# Values estimated by a neural network for real and hypothetical materials (not simulated directly)

Compound & Functional & Remark & Electron Schottky barrier [eV] \\
\hline
monolayer PtS2 on As(0001) & ML-r2SCAN+rVV10 with HSE06 band edges & this method failed a lab check & 0.43 \\
GaSe monolayer supported on NbSe$_{2}$ & ML-r2SCAN+rVV10 with HSE06 band edges & this method failed a lab check & 2.16 \\
GeS monolayer supported on Al(100) & ML-r2SCAN+rVV10 with HSE06 band edges & this method failed a lab check & 0.91 \\
TiS$_{3}$ monolayer supported on As(0001) & ML-r2SCAN+rVV10 with HSE06 band edges & this method failed a lab check & 0.28 \\